Machine-learning estimates, not calculations

monoclinic HfO2, complex of arsenic at an oxygen site and a hafnium vacancy by surrogate HSE06 (remark: shallow levels aren't counted) => location of ε(-1/-2) above the valence band edge 3.26 eV
θ-Al2O3 (C2/m), Al_i-Ni_i pair by ML-predicted HSE06 (remark: shallow levels aren't counted) => transition level below conduction band (+3/+2) 2.22 eV
4H-SiC, C monovacancy immediately neighbouring Cd on the C sublattice by ML-estimated HSE06 => pair binding energy at total charge 0 3.62 eV
diamond cubic Si (Fd-3m), Ni interstitial with one Ni atom in an interstitial position as its nearest neighbour by ML-predicted HSE06 => binding energy of the 0 complex 0.12 eV